The numbers that follow are not calculations or measurements: all are machine-learned estimates of what the specified method would give. Some random noise has been added.

The value we adopt for the ML-predicted HSE06 total binding energy (energy released on assembling the neutral cluster from isolated neutral defects) of a vacancy whose nearest neighbours include three As and one Ga in Ge (Fd-3m) is 5.2 eV.
Note on substitutional In on the Ge site next to substitutional Fe on the Si site in SiGe: complex binding energy (sum of the two neutral formation energies minus that of the neutral pair) with ML-predicted HSE06 is 0.6 eV.
For Si with the Co interstitial sitting right next to one Ni atom in an interstitial position, ML-predicted HSE06 gives the complex binding energy (sum of the two neutral formation energies minus that of the neutral pair) as 0.8 eV.
According to ML-predicted HSE06, the neutral binding energy (referenced to the two isolated neutral defects, positive if pairing is favoured) for a defect pair in silicon with Nb substituting for Si next to the Cr_i defect equals 2.06 eV.
With exchange and correlation described by ML-predicted HSE06, the full dissociation energy (cost of separating the cluster into a vacancy and individual dopants, all neutral) for the vacancy-centred TeS2V cluster in Ge is 6.8 eV.
In the ML-predicted HSE06 description of a pair of adjacent defects in germanium comprising Co at an interstitial site and an extra Cr atom between lattice sites, the binding energy (drop in energy from two distant neutral defects to one neutral pair) is 1.4 eV.
For substitutional Te directly beside the N-on-Ge substitution in germanium, the ML-predicted HSE06 neutral-pair binding energy is 2.01 eV.
Result for a single Co atom replacing Si as a nearest neighbour of Ga occupying one Si site in Si, ML-predicted HSE06 level, binding energy (separated minus paired, all defects neutral): 0.2 eV.
Next is the Fe_Ge substitutional defect and S on the Si sublattice on neighbouring sites in SiGe, ordered as zinc blende (the real alloy is random), where ML-predicted HSE06 puts the neutral complex binding energy at 2.1 eV.
ML-predicted HSE06 puts the pairwise binding energy for a pair of adjacent defects in Si (Fd-3m) comprising a single As atom replacing Si and the Ru_Si substitutional defect (remark: all defects neutral) at 1.5 eV.
If ML-predicted HSE06 is used for the nearest-neighbour pair of an extra Fe atom between lattice sites and one Mg atom in place of a host Si atom in silicon (remark: all defects neutral), the resulting binding energy is about 1.9 eV.
Result for a monovacancy with one Se and one Bi substituted in its first shell in silicon, ML-predicted HSE06 level, total binding energy (energy released on assembling the neutral cluster from isolated neutral defects): about 4.61 eV.
The ML-predicted HSE06 number for the pair binding energy (neutral charge states, negative if unbound) of a single Y atom replacing Ge directly beside an interstitial Au atom in germanium is 2.3 eV.
The short answer is that the ML-predicted HSE06 interstitial-to-cluster binding energy for the Ni_i defect bound to the dopant-decorated vacancy In3V in silicon (remark: all defects neutral) is 1.6 eV.
Within the ML-predicted HSE06 approximation, the interstitial trapping energy for germanium containing the Fe interstitial attached to the vacancy-centred Bi3V cluster (remark: all defects neutral) takes the value 1.4 eV.
This section concerns one C atom in an interstitial position held at the vacancy-dopant cluster In3V in silicon, whose interstitial trapping energy (energy before capture minus energy after, neutral charge states throughout) in ML-predicted HSE06 is about 3.5 eV.
Note that the ML-predicted HSE06 binding energy (drop in energy from two distant neutral defects to one neutral pair) for the first-neighbour pair formed by an extra Pt atom between lattice sites and a single Na interstitial in Si is 1.49 eV.
For the Co_i defect next to a single Be atom replacing Si in Si (Fd-3m) (remark: all defects neutral), ML-predicted HSE06 gives the defect-defect binding energy as 2.1 eV.
